A fitted model's guesses for materials that may not exist (not calculations).

1. YH2 on AlN(000-1): ML-r²SCAN with HSE06 band edges (remark: this method failed a lab check) electron barrier 2.43 eV
2. Sb dissolved in Cu at 850 K: ML-DFT-r2SCAN free energy of segregation to grain boundaries -0.71 eV
3. CsRb4SnP3 in C2/m, V on Sn's site: ML-DD-RSH-CAM (remark: further charges may be stable) transition level above valence band (0/-1) 1.38 eV
4. ArFrH2Au in P-3: ML-r²SCAN+rVV10 (remark: without LO-TO splitting) top optical phonon 2221 cm⁻¹
5. Ir in Fm-3m, isolated Si impurity: ML-DFT-r2SCAN heat of solution from its element -0.43 eV
6. V2Mn3 in C2/m: ML-DFT-r2SCAN bulk modulus 87 GPa
7. Na6Zn3SnGe2O12 in Pmn2_1, Zn vacancy (V_Zn): ML-DFT-HSE06 (remark: further charges may be stable) transition level above valence band (+1/0) 0.64 eV
8. Ni(001) on Sn-ended Zr2SnC(0001) (211 MAX structure): ML-r²SCAN+rVV10 (remark: this method failed a lab check) work of separation 3.58 J/m²
9. AuAlSiSe4 in I-4: ML-DFT-r2SCAN (remark: without LO-TO splitting) top optical phonon 443 cm⁻¹
10. CrCuZr2 in P4/mmm: ML-DFT-r2SCAN predicted band gap 0.00 eV
11. Pnma CaSnO3(100) on Fm-3m MgS(100), fit 2: ML-r²SCAN+rVV10 (remark: this method failed a lab check) work of separation 1.16 J/m²
12. LaSc7Cr7Ni7Pt42 in I-4m2: ML-DFT-r2SCAN plasma frequency 2.42 eV
13. tetragonal TlInTe2(110)/trigonal SrZn2As2(0001) stack: ML-r²SCAN+rVV10 (remark: this method failed a lab check) work of separation 0.41 J/m²
14. Zr4NiPb(011) in Immm: ML-RPBE adsorption energy of S by RPBE -3.32 eV
15. Li2ZnF4 in P4_122: ML-DFT-r2SCAN static permittivity 6.7
16. LuTi3Ga3 in P6_3/m: ML-DFT-r2SCAN plasma frequency 1.62 eV